# Properties predicted by machine learning

C<sub>18</sub>H<sub>18</sub>OSi (space group No. 4) by ML-HSE06 => ion-clamped dielectric constant 2.83
Cu3Mg3(AsO4)4 (space group P21/c) by ML-HSE06, on the structure from r2SCAN => electronic contribution to the relative permittivity at the HSE06 level 3.17
SrAc<sub>2</sub>S<sub>2</sub>F<sub>4</sub> (space group No. 139) by ML-HSE06 => ion-clamped dielectric constant 3.81
RbCsSbF<sub>5</sub> (space group No. 63) by ML-HSE06 => ion-clamped dielectric constant 2.24